Task: estimate the ML-r²SCAN+U+rVV10 shifted to the HSE06 gap result for Fe2PuI8 in Cm.
Answer: double refraction for 589 nm light 0.45

Task: estimate the ML-r²SCAN shifted to the HSE06 gap result for Li$_6$InF$_{12}$ in R$\bar{3}$, rhombohedral.
Answer: double refraction for 589 nm light 0.246

Task: estimate the ML-r²SCAN+U shifted to the HSE06 gap result for MnNiSnF10 in P2/m.
Answer: double refraction for 589 nm light 0.050

Task: estimate the ML-r²SCAN+rVV10 shifted to the HSE06 gap result for C$_2$H$_7$NaO$_4$S$_2$ in Pna2$_1$, orthorhombic.
Answer: double refraction for 589 nm light 0.054

Task: estimate the ML-r²SCAN+U shifted to the HSE06 gap result for CaLaGeInO6 in P-1.
Answer: double refraction for 589 nm light 0.0197

Task: estimate the ML-r²SCAN+rVV10 shifted to the HSE06 gap result for CuBe$_2$AlTe$_4$ in I4/mmm, tetragonal.
Answer: double refraction for 589 nm light 0.033

Task: estimate the ML-r²SCAN+rVV10 shifted to the HSE06 gap result for RbCu$_2$GeBr$_8$ in P$\bar{1}$, triclinic.
Answer: double refraction for 589 nm light 0.62

Task: estimate the ML-r²SCAN+rVV10 shifted to the HSE06 gap result for Cu$_3$(TeO$_3$)$_2$Cl$_2$ in P1, triclinic.
Answer: double refraction for 589 nm light 0.245

Task: estimate the ML-r²SCAN+rVV10 shifted to the HSE06 gap result for C$_{21}$H$_{23}$AlO$_5$S in P1, triclinic.
Answer: double refraction for 589 nm light 0.190

Q: What does ML-r²SCAN+rVV10 shifted to the HSE06 gap give for Se$_9$H$_{12}$LiBiO$_3$ in P$\bar{1}$, triclinic?
A: The double refraction for 589 nm light is 0.50.

Q: What does ML-r²SCAN+U shifted to the HSE06 gap give for Y$_3$LaO$_6$ in R3m, rhombohedral?
A: The double refraction for 589 nm light is 0.0179.

Q: What does ML-r²SCAN+rVV10 shifted to the HSE06 gap give for C$_{16}$H$_{19}$NO$_2$ in P2$_1$, monoclinic?
A: The double refraction for 589 nm light is 0.164.

Task: estimate the ML-r²SCAN+rVV10 shifted to the HSE06 gap result for Cs2TlIrCl6 in P-3m1.
Answer: double refraction for 589 nm light 0.0240

Task: estimate the ML-r²SCAN+rVV10 shifted to the HSE06 gap result for TlCu$_2$AsF$_6$ in R$\bar{3}$, rhombohedral.
Answer: double refraction for 589 nm light 0.161

Task: estimate the ML-r²SCAN+rVV10 shifted to the HSE06 gap result for C$_{17}$H$_{17}$AgFNO$_3$ in P$\bar{1}$, triclinic.
Answer: double refraction for 589 nm light 0.31

Q: What does ML-r²SCAN shifted to the HSE06 gap give for CaMgScBeAgSe$_5$ in I$\bar{4}$2m, tetragonal?
A: The double refraction for 589 nm light is 0.111.